formula  space group  system  theory  remark  (+1/0) thermodynamic transition level above the valence band edge [eV]
SiS2  I-42d  N dopant on a S site  ML-hybrid DFT (HSE06)  further charges may be stable  0.30
LuVO4  I41/a  Cl dopant on an O site  ML-r2SCAN with HSE06 band edges  further charges may be stable  2.69
CsLaSnSe3  P21/m  Sn interstitial  ML-hybrid DFT (HSE06)  further charges may be stable  1.09
ZnInAlO4  Cmcm  Ho dopant on a Zn site  ML-r2SCAN with HSE06 band edges  further charges may be stable; 4f levels left out  3.28
YZnBMoO5  R-3m  vacancy on the O sublattice  ML-hybrid DFT (HSE06)  further charges may be stable  1.16
Ca2Si  Pnma  H interstitial  ML-r2SCAN with HSE06 band edges  further charges may be stable  0.41
BaSc2Si3O10  P21/m  Hf dopant on a Sc site  ML-r2SCAN with HSE06 band edges  further charges may be stable  5.76
anosovite-type Ta3N5  -  O dopant on a N site  ML-hybrid DFT (HSE06)  further charges may be stable  2.28